Machine-learning estimates, not calculations

At the ML-estimated HSE06 level, a manganese atom at an interstitial site beside substitutional oxygen on the nitrogen sublattice in cubic BN (remark: shallow levels aren't counted) shows a transition level above valence band (+3/+2) of 1.17 eV.
At the surrogate HSE06 level, Sc at a site normally held by Hf as a nearest neighbour of substitutional Si on the Hf site in polar orthorhombic HfO2 shows a complex binding energy for total charge 0 of 0.35 eV.
According to ML-HSE06, the N interstitial as a nearest neighbour of Hf at a site normally held by Ga in beta-Ga2O3 in C2/m (remark: shallow levels aren't counted) has a ε(+1/0) above the valence band maximum of 2.05 eV.
At the ML-predicted r2SCAN level, As_P bound to a nearest-neighbour P vacancy in charge state -1 in zinc-blende GaP shows a diffusion barrier of 2.76 eV.
At the ML-HSE06 level, the V_C-Cu_i pair in 4H-SiC shows an energy gain upon v_C(0) + Cu_i(-1) → v_C–Cu_i(-1) of 3.33 eV.
At the estimated HSE06 level, a complex of hafnium in place of one silicon atom and rhenium on the silicon site in α-quartz SiO2 (remark: shallow levels aren't counted) shows a +1/0 level relative to the VBM of 4.21 eV.
According to ML-predicted r2SCAN, migration of interstitial Hf in GaAs in F-43m (zinc-blende, charge +4) has a migration barrier of 2.11 eV.
At the ML-HSE06 level, Sn at a site normally held by Zr immediately neighbouring a single Hf atom replacing Zr in monoclinic ZrO2 in P21/c (remark: shallow levels aren't counted) shows a 0/-2 level relative to the VBM of 4.18 eV.
At the ML-HSE06 level, the 1NN complex of Na at a site normally held by Si with a vacancy on the N sublattice in β-Si3N4 (remark: shallow levels aren't counted) shows a 0/-2 level, VBM-referenced of 1.91 eV.
At the ML-estimated HSE06 level, F on the As site paired with a K atom at an interstitial site in zinc-blende AlAs in F-43m (remark: shallow levels aren't counted) shows a transition level above valence band (+1/-1) of 1.44 eV.
According to ML-HSE06, a single Ti atom replacing Zn in the first coordination shell of the Mn_i defect in wurtzite ZnO in P63mc (remark: shallow levels aren't counted) has a thermodynamic charge transition level (+4/+3) from the valence band of 0.87 eV.
According to estimated HSE06 hybrid DFT, a complex of Cl incorporated on the O sublattice and a vanadium interstitial defect in theta-aluminum oxide (remark: shallow levels aren't counted) has a transition level below conduction band (+1/0) of 1.15 eV.